- Fe0.2Sb0.08S0.72 glass: ML-r2SCAN+rVV10 (remark: a learned potential made the glass) density 3.1 g/cm³
- Sc0.92Cr0.08 glass: ML-r²SCAN (remark: a learned potential made the glass) density 3.3 g/cm³
- amorphous Ge39Zr33Y28 oxynitride with 64% N: ML-r2SCAN+rVV10 (remark: a learned potential made the glass) density 5.3 g/cm³
- Ti0.39Hf0.23Ta0.24Si0.14O2.12 glass: ML-r2SCAN+rVV10 (remark: a learned potential made the glass) density 6.0 g/cm³
- amorphous Hf68Ni13Zr11La8 oxide: ML-r2SCAN+rVV10 (remark: a learned potential made the glass) density 8.5 g/cm³
- In0.2Ge0.44Se0.36 glass: ML-r2SCAN+rVV10 (remark: a learned potential made the glass) density 5.4 g/cm³
- Zn0.56Sn0.24Zr0.2O1.44 glass: ML-r2SCAN+rVV10 (remark: a learned potential made the glass) density 5.9 g/cm³
- Ti0.75Hf0.16Ta0.09O2.045 glass: ML-r2SCAN+rVV10 (remark: a learned potential made the glass) density 5.3 g/cm³